Approximate values: calculated results with some random noise added.

For orthorhombic Sr2Sn(001) deposited on tetragonal MnO2(101), the conduction offset (film less substrate) at the approximate r²SCAN+rVV10 with HSE06 band edges level of theory is 0.85 eV.
The approximate HSE06 + spin-orbit coupling number for the shift of the electron barrier of S substituting for Ge in an amorphous Ti0.62(Si,Ge)0.38 contact film on Si0.5Ge0.5 (sample 4, site 6, 7 Ti and 2 Si neighbors) is 0.19 eV.
For BiSc0.25Lu0.75O3/SrHf0.25Sn0.75O3 on SrHf0.25Sn0.75O3(001), approximate dielectric-dependent hybrid + spin-orbit coupling gives the hole barrier from the first layer into the second as 1.47 eV.
Turning to the Sb-on-Ge defect in atomic layer 3 (site 1, next to 4 Ge atoms) of the Ge/amorphous Ti0.50Ge0.50 junction, sample 2, the approximate HSE06 + spin-orbit coupling shift of the electron barrier amounts to about -0.3 eV.
Approximate DFT-HSE06 | the O–C complex (O_N–C_B) in boron nitride (F-43m, no. 216) | binding energy (positive if they attract) (between neutral defects) | about 3.20 eV
Within approximate DFT-r2SCAN, the solute-vacancy binding energy (positive if they attract) for diffusion of the Sn_Ti-Vac_Ti complex in hcp titanium (P63/mmc, no. 194) comes to 0.19 eV.
Property: hole barrier; system: Y3Au2 on GaSb(001) (remark: this method failed its lab check); approximate r²SCAN with HSE06 band edges value: 0.15 eV.
Estimated electron barrier from the lower sheet into the upper for the Sb2Te2Se/PtSTe vdW heterojunction (approximate r²SCAN+rVV10 with HSE06 band edges): about -0.1 eV.
In the case of In migration by the vacancy mechanism in Ag (Fm-3m, fcc, on Ag's site, paired with a vacancy of Ag), the solute-vacancy binding energy (positive if they attract) from approximate DFT-r2SCAN is 0.1 eV.
[approximate DFT-r2SCAN] The segregation energy (from the interior of InP) for Se in place of As or P at the interface of In0.5Ga0.5As on InP(001) (0.72×10¹⁴ per cm²) is -0.09 eV.
According to approximate r²SCAN+rVV10, the work of separation for a triclinic In4Sn3O12(001)/orthorhombic BaCu2Se2(001) junction equals 1.61 J/m².
